Estimated by a model fitted to DFT

## Fm-3m VN(100)/I4_1/amd Mo2N(100) interface
ML-predicted r²SCAN+rVV10 results
work of separation: 3.84 J/m²

## P-6m2 ZrTe(10-10)/Pbca ZnSb(010) interface
ML-predicted r²SCAN+rVV10 results
remark: this method failed a lab check: work of separation
work of separation: 0.3 J/m²

## Fd-3m ZrMo2(100)/P4/mmm TlAlF4(001) interface
ML-predicted r²SCAN+rVV10 results
remark: this method failed a lab check: work of separation
work of separation: 1.33 J/m²

## Imm2 Cu2GeTe3(010) on P4/nmm CuMnAs(100)
ML-predicted r²SCAN+rVV10 results
work of separation: 1.06 J/m²

## P42/mnm IrO2(100) on Pm-3m TiIr3(110)
ML-predicted r²SCAN+rVV10 results
work of separation: 3.71 J/m²

## Pm-3m ThTe(110)/I-42d CuGaS2(101) interface
ML-predicted r²SCAN+rVV10 results
remark: this method failed a lab check: work of separation
work of separation: 1.52 J/m²

## P-6m2 MoC(10-10) on P63/mcm Zr5Al3C(0001)
ML-predicted r²SCAN+rVV10 results
work of separation: 4.47 J/m²

## C2/m Ni3Sn4(20-1)/P4/mmm NbIr(110) interface
ML-predicted r²SCAN+rVV10 results
work of separation: 3.55 J/m²